Formula  Symmetry  Functional  Result
Fe2InScSe10Ta5Zr2  P1, triclinic  ML-r2SCAN+rVV10  bulk elastic modulus 80 GPa
Er3O12SbW2  P1, triclinic  ML-r²SCAN  electron band mass 3.9 m0
La2Nd3Al3Bi10  Cmmm  ML-r2SCAN+rVV10  shear modulus G 26.2 GPa
Sb(0001) on Sr-ended SrZrO3(010) (orthorhombic perovskite structure)  -  ML-r2SCAN+rVV10 with HSE06 band edges  Schottky barrier Φ_n 3.30 eV